A fitted model's guesses for real and hypothetical materials (not calculations)

When a Mo(110) coating on LiNbO<sub>3</sub>(11−20) is calculated with ML-r²SCAN+rVV10 (remark: this method failed a lab check), the work of separation (WoS) is 2.13 J/m^2.

When a Pb(111) coating on bixbyite-structured In<sub>2</sub>O<sub>3</sub>(110) is calculated with ML-r²SCAN+rVV10 (remark: this method failed a lab check), the work of separation (WoS) is 0.99 J/m^2.

We ran ML-r²SCAN+rVV10 on Ir(001) on InTaO4(−111) (wolframite structure) (remark: this method failed a lab check) and found that its work of separation (WoS) is 1.71 J/m^2.

We ran ML-r²SCAN+rVV10 on a W(110) coating on CaWO<sub>4</sub>(001) (remark: this method failed a lab check) and found that its work of separation (WoS) is 1.45 J/m^2.

We ran ML-r²SCAN+rVV10 on a CuPd(110) coating on HfN(110) (remark: this method failed a lab check) and found that its work of separation (WoS) is 3.60 J/m^2.

When CuZn(110) on B-ended TaB2(0001) (aluminium diboride structure) is calculated with ML-r²SCAN+rVV10 (remark: this method failed a lab check), the work of separation (WoS) is 2.76 J/m^2.

We ran ML-r²SCAN+rVV10 on a NiAl(110) coating on B-terminated HfB<sub>2</sub>(0001) (remark: this method failed a lab check) and found that its work of separation (WoS) is 4.06 J/m^2.

We ran ML-r²SCAN+rVV10 on K(110) on Y2SiO5(−111) (X2 oxyorthosilicate structure) (remark: this method failed a lab check) and found that its work of separation (WoS) is 0.55 J/m^2.

When a Cd(0001) coating on MoSi<sub>2</sub>(001) is calculated with ML-r²SCAN+rVV10 (remark: this method failed a lab check), the work of separation (WoS) is 1.48 J/m^2.

When CuAu(101) on TaC(001) (rock salt structure) is calculated with ML-r²SCAN+rVV10 (remark: this method failed a lab check), the work of separation (WoS) is 2.13 J/m^2.

We ran ML-r²SCAN+rVV10 on Pd(111) on C-ended Ti3AlC(001) (antiperovskite structure) (remark: this method failed a lab check) and found that its work of separation (WoS) is 4.39 J/m^2.

We ran ML-r²SCAN+rVV10 on a Re(0001) coating on Nb-terminated NbB<sub>2</sub>(0001) (remark: this method failed a lab check) and found that its work of separation (WoS) is 5.77 J/m^2.

When a Cd(0001) coating on Nb-terminated NbB<sub>2</sub>(0001) is calculated with ML-r²SCAN+rVV10 (remark: this method failed a lab check), the work of separation (WoS) is 2.95 J/m^2.

We ran ML-r²SCAN+rVV10 on a Pt(111) coating on TiAl-terminated Ti<sub>3</sub>AlN(001) (remark: this method failed a lab check) and found that its work of separation (WoS) is 5.18 J/m^2.

When NiAl(110) on KMgF3(110) (cubic perovskite structure) is calculated with ML-r²SCAN+rVV10 (remark: this method failed a lab check), the work of separation (WoS) is 0.61 J/m^2.

When Ba(110) on Ta-ended TaB2(0001) (aluminium diboride structure) is calculated with ML-r²SCAN+rVV10 (remark: this method failed a lab check), the work of separation (WoS) is 2.04 J/m^2.